Throughout this document, values are a machine-learned model's estimates of what the named functional would produce, not calculations or measurements. Some random noise has been added.

The estimated r2SCAN+rVV10 data give the interfacial work of separation (both surfaces relaxed, impurity retained by the one that binds it more strongly) for Ir(111) on Ta2O5(110) (B-type pentoxide structure) with P at 1/2 monolayer coverage trapped beneath the film (remark: this method failed a lab check: a work of adhesion's change between two substrates) as 0.66 J/m2.
The estimated r2SCAN data give the impurity-modified work of separation for the interface between Co(0001) and orthorhombic perovskite-type LaScO3(100) containing an amount of S equivalent to 0.57 ML (remark: not checked against measurements) as about 0.29 J/m2.
Checked the estimated r2SCAN+rVV10 film-substrate work of separation (including relaxation, with the impurity remaining on the surface where it is more stable) for the Cr(110)/TiSi-ended Ti5Si3(10-11) (Mn5Si3 structure) junction incorporating H impurities at 1.3e15 cm⁻² (remark: this method has passed no lab check, and failed one on pairs that react) and got about 2.4 J/m2.
For the interface between Ag(111) and Al-ended Ti2AlC(0001) (211 MAX structure) containing Cl at 7.8 atoms per nm² (remark: this method has passed no lab check, and failed one on pairs that react), the estimated r2SCAN+rVV10 relaxed separation work is 0.6 J/m².
Property: work of separation after relaxation; system: Bi(0001) bonded to HfO2(110) (polar orthorhombic hafnia structure) with 11.6 atoms/nm² of F in between (remark: not checked against measurements); estimated r2SCAN value: 1.32 J/m2.
Q: What is the estimated r2SCAN interfacial work of separation (both surfaces relaxed, impurity retained by the one that binds it more strongly) for Cu(111) on LiNbO3(11-20) (lithium niobate structure) with an amount of F equivalent to 0.13 ML where the two meet (remark: not checked against measurements)? A: 0.89 J/m2.
